- RuAl(111) deposited on CaNb$_{2}$O$_{4}$(010): ML-r2SCAN+rVV10 with HSE06 band edges (remark: this method failed a lab check) electron barrier 2.00 eV
- MnRh$_{3}$Sb$_{4}$ (space group #26): ML-HSE06 hybrid DFT predicted band gap 0.00 eV
- Ag$_{2}$ZnGeSe$_{4}$ (space group #121): ML-r2SCAN meta-GGA mean linear thermal expansion at 300 K 7.2 ppm/K
- Hf$_{2}$ZrSnO$_{8}$ (space group #121): ML-HSE06 hybrid DFT (remark: without LO-TO splitting) highest zone-center phonon 722 cm⁻¹
- interface between ScCo and α-Ga$_{2}$O$_{3}$(0001): ML-r2SCAN with HSE06 band edges (remark: this method failed a lab check) electron barrier -0.09 eV
- V4ZrRu5 (space group P4/mmm): ML-r2SCAN meta-GGA bulk modulus 234 GPa
- bismuth tellurium iodide (space group #166), (0001) slab: ML-r2SCAN+rVV10 ionization energy 5.95 eV
- YNi$_{2}$PaO$_{6}$ (space group #14): ML-r2SCAN+U and HSE06 electronic permittivity 4.41
- CeSnS2O2 (space group I4/m): ML-r2SCAN meta-GGA mean lattice thermal conductivity with one isotope of each element at 300 K by the Boltzmann equation in r2SCAN 3.7 W/(m K)
- YPSe3S (space group P-1), Bi on Y's site: ML-HSE06 hybrid DFT (remark: further charges may be stable) transition level above valence band (0/-1) 2.00 eV
- GeS(001)/SrTa$_{2}$O$_{6}$(001) interface: ML-r2SCAN+rVV10 with HSE06 band edges valence offset (film less substrate) 3.18 eV
- melt-quenched amorphous As$_{10}$Ge$_{23}$S$_{31}$Te$_{36}$: ML-r2SCAN+rVV10 (remark: a learned potential made the glass) Young's modulus 19.1 GPa
- Cs$_{2}$P$_{3}$(111)/Bi$_{2}$Te$_{2}$S(0001) interface: ML-r2SCAN+rVV10 with HSE06 band edges valence offset (film less substrate) 1.06 eV
- melt-quenched amorphous As$_{40}$Ge$_{12}$Sb$_{25}$Se$_{23}$: an ML model of a learned potential density 5.07 g/cm³
- Ba$_{4}$Sr$_{12}$LaPS$_{16}$ (space group #2), neutral sulfur vacancy (VS), S-rich: ML-r2SCAN+rVV10 formation energy 5.28 eV
- face-centered cubic elemental magnesium, nickel dissolved at low concentration: ML-r2SCAN meta-GGA heat of solution from its element 0.30 eV